Surrogate-model predictions

Q: What does surrogate HSE06 give for the Mg_Ge-Na_i pair in hexagonal GeO2 (remark: shallow levels aren't counted)?
A: The ε(+1/0) above the valence band maximum is 1.86 eV.

Q: What does ML-predicted HSE06 give for a complex of an interstitial Zr atom and Al substituting for Zr at nearest-neighbour separation in monoclinic ZrO2 (remark: shallow levels aren't counted)?
A: The transition level above valence band (+3/+2) is 3.47 eV.

Q: What does estimated HSE06 give for substitutional Sr on the Ga sublattice paired with an extra, interstitial Cr atom in ZB GaAs (remark: shallow levels aren't counted)?
A: The (0/-1) level measured from the valence band maximum is 1.32 eV.

Q: What does ML-predicted HSE06 give for a Te_O substitution beside fluorine at an oxygen site in hexagonal La2O3 (remark: shallow levels aren't counted)?
A: The +3/+1 level, VBM-referenced is 1.72 eV.

Q: What does ML-predicted HSE06 give for the Ta_Hf substitutional defect and a single Ca atom replacing Hf on neighbouring sites in polar orthorhombic HfO2 (remark: shallow levels aren't counted)?
A: The transition level above valence band (-1/-2) is 5.01 eV.

Task: estimate the ML-HSE06 result for the Na_Al-Nb_Al complex in alpha-Al2O3 (remark: shallow levels aren't counted).
Answer: 0/-1 charge-state transition energy above the VBM 4.71 eV

Q: What does ML-predicted HSE06 give for the Ti_B substitutional defect next to Al occupying one B site in h-BN (remark: shallow levels aren't counted)?
A: The transition level above valence band (+1/0) is 2.87 eV.

Q: What does ML-estimated HSE06 give for silicon replacing an yttrium atom beside a S_O substitution in C-type Y2O3 (remark: shallow levels aren't counted)?
A: The +5/+3 ionization level above the VBM is 0.95 eV.

Q: What does surrogate HSE06 give for a complex of Au on the Si site and a Be_Si substitution in silicon (remark: shallow levels aren't counted)?
A: The ε(0/-1) above the valence band maximum is 0.33 eV.

Task: estimate the surrogate HSE06 result for lutetium substituting for gallium next to substitutional zinc on the gallium sublattice in β-Ga2O3 (C2/m) (remark: shallow levels aren't counted).
Answer: ε(+1/0) referenced to the valence band edge 0.66 eV

Task: estimate the ML-estimated HSE06 result for Pt on Si's site next to vanadium (V, which isn't a vacancy) on Si's site in 4H-SiC (P63mc) (remark: shallow levels aren't counted).
Answer: transition level above valence band (-1/-2) 2.43 eV

Q: What does estimated HSE06 give for tungsten replacing a gallium atom next to zirconium substituting for zinc in crystalline InGaZnO4, with Ga and Zn ordered in rows (remark: shallow levels aren't counted)?
A: The location of ε(+3/+2) above the valence band edge is 2.81 eV.

Task: estimate the ML-estimated HSE06 result for Ti at a Ga site beside Al at a Ga site in alpha-GaN (remark: shallow levels aren't counted).
Answer: transition level above valence band (+1/0) 2.85 eV

Task: estimate the estimated HSE06 result for Ti occupying one In site paired with the Mn_In substitutional defect at nearest-neighbour distance in bixbyite In2O3 (remark: shallow levels aren't counted).
Answer: (+3/+2) level measured from the valence band maximum 0.26 eV

Task: estimate the estimated HSE06 result for gallium on the tungsten site beside a fluorine atom occupying a sulfur site in tungstenite (WS2) (P63/mmc) (remark: shallow levels aren't counted).
Answer: ε(-1/-2) referenced to the valence band edge 0.75 eV

Task: estimate the ML-predicted HSE06 result for Li on Zr's site next to W on Hf's site in HfZrO4 (Pc) (an ordered alloy) (remark: shallow levels aren't counted).
Answer: transition level above valence band (+2/+1) 0.79 eV